Estimates for ideal, clean interfaces

surrogate r2SCAN+rVV10 run on Cmcm TiSi2(001) on Pbcn Mo2C(111) finished: work of separation = 4 J m-2
surrogate r2SCAN+rVV10 run on Ti(0001) deposited on Ta2B(101) (CuAl2 type) (remark: this method has passed no lab check, and failed one on pairs that react) finished: work of separation = 4.8 J m-2
surrogate r2SCAN+rVV10 run on Fd-3m MgCu2(100) on Pm-3n Nb3Ge(110) finished: work of separation = 3.5 J m-2
surrogate r2SCAN+rVV10 run on Pm-3m PaIr3(110) on I4/mmm TaNi2(110) finished: work of separation = 5.4 J m-2
surrogate r2SCAN+rVV10 run on R-3c Ba3W2O9(01-12) on Cmc21 BaMgF4(010) finished: work of separation = 0.7 J m-2
surrogate r2SCAN+rVV10 run on Pmn21 Ag3PS4(010) on P-3m1 HfS2(0001) finished: work of separation = 0.3 J m-2
surrogate r2SCAN+rVV10 run on P-6m2 LiPd(10-10) on Fm-3m Rb2SnCl6(110) (remark: this method failed a lab check: work of separation) finished: work of separation = 1.3 J m-2
surrogate r2SCAN+rVV10 run on P6/mmm TaB2(0001) on Pm-3m YAg(100) finished: work of separation = 4.3 J m-2
surrogate r2SCAN+rVV10 run on Fm-3m Th(110) on P4mm BaTiO3(110) (remark: this method failed a lab check: work of separation) finished: work of separation = 2.2 J m-2
surrogate r2SCAN+rVV10 run on Fm-3m Ca(100) on F-43m HfPdSn(100) (remark: this method failed a lab check: work of separation) finished: work of separation = 1.9 J m-2
surrogate r2SCAN+rVV10 run on Fm-3m Co2MnSi(211) on Pm-3m TbMg(100) finished: work of separation = 3.3 J m-2
surrogate r2SCAN+rVV10 run on Fm-3m Al(110) on I4mm Pb2ZrTiO6(100) [perovskite (110)] (remark: this method failed a lab check: work of separation) finished: work of separation = 1.7 J m-2
surrogate r2SCAN+rVV10 run on P-3m1 Ti2O(01-11) on I-42d CdSiAs2(110) (remark: this method failed a lab check: work of separation) finished: work of separation = 1.9 J m-2
surrogate r2SCAN+rVV10 run on P-3m1 Sc2C(01-11) on Fm-3m Ni(100) finished: work of separation = 3.6 J m-2
surrogate r2SCAN+rVV10 run on P-3m1 SiTe2(0001) on P42/mnm MoO2(100) finished: work of separation = 0.4 J m-2
surrogate r2SCAN+rVV10 run on Pm-3m TiRe(100) on Pnma Nb2C(100) finished: work of separation = 5.6 J m-2